Estimated by a model fitted to DFT

P-3m1 Pr2O3(0001) on Pnma YF3(101)
functional: ML-r2SCAN+rVV10
ideal work of separation (W_sep): 1.2 J/m^2